Estimated by a model fitted to DFT

- I4/mmm Sr2ZnN2(001) on P-3m1 Er2O2Se(01-11): ML-estimated r2SCAN+rVV10 separation work 0.92 J m-2